Machine-learning estimates, not calculations

Compound; Functional; Remark; Work of separation [J m⁻²]
Y3Ge5(001) covered by Ir3Ge7(100); ML-estimated r2SCAN+rVV10; -; 2
Ba2CaWO6(110) covered by BiSe2(100); ML-estimated r2SCAN+rVV10; -; 0.8
La(001) in contact with orthorhombic perovskite-structured NaTaO3(001); ML-estimated r2SCAN+rVV10; this method failed a lab check: a work of adhesion's change between two substrates; 1.4
Ni(111) in contact with N-terminated δ-MoN-structured MoN(11−20); ML-estimated r2SCAN+rVV10; this method has passed no lab check, and failed one on pairs that react; 2.4
Fm-3m ErAs(100) on Fm-3m Li2O(111); ML-estimated r2SCAN+rVV10; this method failed a lab check: work of separation; 0.6
SrNb4O6(001) covered by TiRe(100); ML-estimated r2SCAN+rVV10; -; 2.1
NaBr(100) covered by AlSb(100); ML-estimated r2SCAN+rVV10; -; 0.3
Ti2InN(0001) covered by Mg(0001); ML-estimated r2SCAN+rVV10; -; 3.1
LuTaO4(010) covered by V3B2(100); ML-estimated r2SCAN+rVV10; this method failed a lab check: work of separation; 1.5
YGa2(0001) covered by Tc(0001); ML-estimated r2SCAN+rVV10; -; 3.3
YAg(100) covered by Ti3AlC2(0001); ML-estimated r2SCAN+rVV10; -; 3
PtCoO2(01-12) covered by Ag2F(10-10); ML-estimated r2SCAN+rVV10; -; 1.5
Pnma SrCaGe(100) on Cmce P(010); ML-estimated r2SCAN+rVV10; -; 0.9
I4/mcm RbN3(112) on C2/m Al2O3(100); ML-estimated r2SCAN+rVV10; -; 0.7
CuInS2(110) covered by Ni3S2(01-12); ML-estimated r2SCAN+rVV10; this method failed a lab check: work of separation; 1.7
Bi2MgO6(110) covered by Ni(110); ML-estimated r2SCAN+rVV10; this method failed a lab check: work of separation; 4.4
HfB2(11-20) covered by Pd(100); ML-estimated r2SCAN+rVV10; -; 4.7
Cs2ZrCl6(110) covered by Cu2GeS3(010); ML-estimated r2SCAN+rVV10; -; 0.3
Sr4P2O(001) covered by NiSi(001); ML-estimated r2SCAN+rVV10; this method failed a lab check: work of separation; 1.5
K(110) in contact with litharge-structured SnO(001); ML-estimated r2SCAN+rVV10; this method failed a lab check: a work of adhesion's change between two substrates; 0.3
SrGa4(101) covered by Nb(110); ML-estimated r2SCAN+rVV10; -; 3
AlB2-type YSi2(10-11) covered by PtSn2(110); ML-estimated r2SCAN+rVV10; -; 1.3
P6/mmm LaGa2(0001) on P63mc CdSe(0001)A; ML-estimated r2SCAN+rVV10; this method failed a lab check: work of separation; 1.8
Bi(0001) in contact with rock salt-structured TaC(110); ML-estimated r2SCAN+rVV10; this method has passed no lab check, and failed one on pairs that react; 1.5